ML estimates for real and hypothetical materials (not first-principles results)

Compound, Functional, Remark, Electron barrier from the first layer into the second [eV]
PbTixGe1−xO3 (x = 0.25)/KxAg1−xTaO3 (x = 0.5) heterostructure (substrate: SrTiO3(001)), an ML model of a dielectric-dependent hybrid + SOC, this method failed a lab check, 0.19
β-(AlxIn1−x)2O3 (x = 0.75)/β-Al1.25In0.5Ga0.25O3 heterostructure (substrate: β-Al0.5In0.5GaO3(001)), an ML model of a dielectric-dependent hybrid + SOC, this method failed a lab check, -0.34
SrSn0.25Ti0.75O3/PbTiO3 on PrScO3(001), an ML model of a dielectric-dependent hybrid + SOC, this method failed a lab check, -0.23
SrTiO3/CaHfxSn1−xO3 (x = 0.25) heterostructure (substrate: SrZrO3(001)), an ML model of a dielectric-dependent hybrid + SOC, this method failed a lab check, 0.93